Estimates, from a fitted model

For each compound: ML-estimated energy of formation [eV/atom]; ML-estimated bulk modulus [gigapascals]; ML-estimated atomic volume Ω [Å³]; ML-estimated characteristic Debye temperature [kelvin]; ML-estimated melting point [kelvin]
scandium nitride Sc3N4 | -1.7 178 11.51 690 2146
AlGeF5 | -3.1 26.8 13.72 340 678
LuSeI (Pnma, orthorhombic) | -1.8 25.5 33.1 150 1614
niobium iodide Nb3I5 | -0.57 22.6 31.7 140 1100
magnesium thallium iron telluride MgTl4Fe2Te6 | -0.34 25.5 30.5 140 838
MnSm4H2TeO9 | -2.8 109 13.71 340 1611
cesium germanide CsGe13 | -0.02 54 23.0 280 832
molybdenum nitride Mo3N4 | -0.44 308 10.25 630 2011
potassium beryllium bromide KBeBr3 | -1.6 13.5 29.4 150 626
potassium tetrachloroborate | -1.6 10.4 26.4 180 444
PrGeIO3 | -2.5 63 19.07 270 1512
GeI3 | -0.32 9.2 41.5 100 371
gallium silicide Ga2Si | 0.00 68 19.26 340 584
intermetallic HfLa2 | -0.03 38.5 32.3 160 1389
Sr3Fe7Sb2O16 | -2.0 133 12.16 440 1643
Sn0.98Bi0.02O2 | -2.0 210 11.89 540 2121
lithium neodymium fluoride LiNdF4 | -4.0 78 12.46 370 1132
silver hydride | 0.19 55 11.25 230 696
CsSnBr0.05Cl2.95 | -1.6 21.1 34.1 170 641
NbBr4F | -1.4 11.1 29.1 130 476
HfFe (Cmcm) | -0.28 159 15.75 350 2060
Zn0.6Fe0.4N0.91 | -0.16 147 11.23 450 1430
rubidium cobalt sulfide RbCoS2 (Pbca, orthorhombic) | -0.9 31.4 24.5 240 1120
gallane (R-3c, rhombohedral) | 0.18 9.6 12.80 270 257
Er3Se4O12F | -2.3 54 15.41 300 1251
Rb4TeO5 | -1.7 46.2 19.25 250 1150
CaIr | -0.29 102 20.7 230 1626
Ga13Y | -0.20 68 18.60 280 638
AuI3 | -0.06 13.0 37.5 100 504
intermetallic Pr3Al14Re6 | -0.42 128 17.19 350 1837
intermetallic Ni3Ag | 0.09 154 12.39 340 1414
europium oxide EuO4 | -1.8 62 13.32 300 998